MnAl4Cu2Sb2S12 (R3), at 300 K; ML-r2SCAN meta-GGA; isotopically pure lattice thermal conductivity 2.9 W/(m K)
monoclinic Sn7Pt2Bi2Tm9TbGe2SiO42 (C2/m, No. 12), temperature: 300; ML-r2SCAN meta-GGA; mean lattice thermal conductivity with one isotope of each element at 300 K by the Boltzmann equation in r2SCAN 2.2 W/(m K)
monoclinic LaNd3Y4O12 (P21, No. 4), T/K = 300; ML-r2SCAN meta-GGA; isotopically pure lattice thermal conductivity 2.1 W/(m K)
CsMoSbO6 (P41), temperature: 300; ML-r2SCAN meta-GGA; mean lattice thermal conductivity with one isotope of each element at 300 K by the Boltzmann equation in r2SCAN 1.6 W/(m K)